ML estimates for known or invented materials.

[ML-r²SCAN+rVV10 with HSE06 band edges] cubic GaP(100) grown on rhombohedral Bi2Te3(0001): valence-band offset (GaP minus Bi2Te3) = 0.60 eV
[ML-r²SCAN+rVV10] tetragonal W2B(101) on top of half-Heusler HoNiSb(100) (remark: this method failed a lab check): work of separation = 3.33 J/m2
[ML-r2SCAN meta-GGA] Sr5O4Te (I-4, #82), temp. 300 K: isotopically pure lattice thermal conductivity = 2.62 W/m·K
[ML-r2SCAN meta-GGA] RhCo3Ge (Cmcm, #63), (001) surface plane: E_vac − EF = 4.68 eV
[ML-HSE06 hybrid DFT] CaV2GdO8 (Cm, #8): estimated band gap = 2.61 eV
[ML-r2SCAN meta-GGA] Cu4In3Sn (Cmcm, #63): ħω_p = 6.86 eV
[ML-r²SCAN+rVV10 with HSE06 band edges] cubic PrB6(111)/scheelite-type SrZnF4(001) (remark: this method failed a lab check; 4f levels left out): electron injection barrier = 1.42 eV
[ML-r²SCAN+rVV10 with HSE06 band edges] Ca3AlAs3 (Cmce, #64), V_Ca, growth conditions giving the lowest defect formation energy (remark: further charges may be stable): defect formation energy with EF halfway between the VBM and CBM = 1.43 eV
[ML-r2SCAN meta-GGA] amorphous Fe67Mo4B12P17 alloy (remark: a learned potential made the glass): volumetric mass density = 7.10 g/cm³
[ML-r²SCAN+rVV10] a-(SiO2)0.565(B2O3)0.176(TiO2)0.259 (remark: a learned potential made the glass): energy of formation ΔEf = -2.90 eV/atom
[ML-r2SCAN meta-GGA] NbGe2 on CdS(0001): interface energy E_int = 0.94 J/m2
[ML-r²SCAN with HSE06's shift] amorphous Si77Ni23 oxynitride with 30% N (remark: a learned potential made the glass; this method failed a lab check): estimated Tauc bandgap Eg = 4.34 eV
[ML-r²SCAN+rVV10] germanium (P63/mmc, #194), (0001) surface plane: E_vac − EF = 4.82 eV
[ML-r2SCAN meta-GGA] Rh2GaAs (P21/c, #14), Rh/Ga site exchange, charge: 0: formation energy of a close antisite pair = 2.57 eV
[ML-r2SCAN meta-GGA] MgAg7Zn2Sb2 (Cmmm, #65), V_Sb[0], under antimony-rich conditions: defect formation energy = 0.78 eV
[ML-HSE06 hybrid DFT] RbPt2S3 (R-3m, #166), Cl_S (remark: further charges may be stable): (0/+) defect level above the top of the valence band = 1.17 eV
[ML-r²SCAN with hybrid band edges] AlGaAs2 channel with an a-Sr0.7Ga0.3O1.15 dielectric (remark: a learned potential made the glass; this method failed a lab check): conduction band offset (barrier for electrons) = 0.61 eV
[ML-r²SCAN+rVV10] RhPuCl (C2/m, #12): heat of formation = -1.37 eV/atom
[ML-r2SCAN meta-GGA] Y3RuPt2 (P4/mmm, #123), (110) surface plane: surface energy σ = 1.35 J/m2
[ML-r2SCAN meta-GGA] LaCuSnSe3 (P21/m, #11), (001) surface plane, from the bulk band edges: valence band maximum below the vacuum level = 4.89 eV
[ML-HSE06 + SOC] In0.375Al0.625N/Mg0.375Cd0.25Zn0.375O heterojunction (substrate: Al0.5Ga0.5N(0001)) (remark: this method failed a lab check): valence-band offset (In0.375Al0.625N minus Mg0.375Cd0.25Zn0.375O) = 0.22 eV
[ML-r2SCAN meta-GGA] LuTa on amorphous SiO2 (remark: a learned potential made the glass; this method failed a lab check): effective work function of the metal on the dielectric = 3.30 eV
[ML-r²SCAN+rVV10] Rb2Dy2SnGeI12 (P21, #4): compression modulus = 11.8 GPa
[ML-r²SCAN+rVV10] trigonal ZrTe2(0001) on top of cubic LaAlO3(110) (remark: this method failed a lab check): work of separation = 0.35 J/m2